Values estimated by a neural network (not calculations).

We ran ML-r2SCAN on Nb₆Ti₂W₂NaN₁₁ [C2/m] and found that its incompressibility is 284 GPa.